Estimates, from a fitted model

Columns: ML-estimated work function Φ [electron volts]; ML-estimated formation energy [eV/atom]; ML-estimated Young's modulus [GPa]; ML-estimated bulk modulus [GPa]; ML-estimated melting point [K]
Rb6Zr2Fe3Se10 is 3.09 -1.2 32.1 25.7 1230
TlCr(PSe3)2 is 4.81 -0.39 30.2 27.6 968
AgAsPtO2 is 4.96 -0.80 83 109 1043
CsYSe2 is 4.07 -2.0 58 38.8 1715
BaH5CI3N2 is 4.58 -0.67 15.7 12.1 632
Sb0.95As0.05 is 4.61 -0.03 60 40.5 776
AlGeTe is 4.88 -0.43 48.7 31.3 1163
PtW2Se3S3 is 5.42 -0.54 66 51 1260
SnPbSe1.94S0.06 is 4.67 -0.46 56 43.4 1128
B6W5 is 4.80 -0.42 554 364 2898
ScAg3S3 is 4.84 -0.8 52 64 1221
Si0.2P0.8 is 5.03 -0.17 79 43.6 1020
HfS0.6Se1.4 is 5.36 -1.6 61 36.9 1637
CrAsS4 is 4.91 -0.43 48.2 25.5 936
Ar0.97C0.03 is 4.18 -1.0 4.77 3.09 95.4
NiPb2 is 4.09 -0.02 67 71 797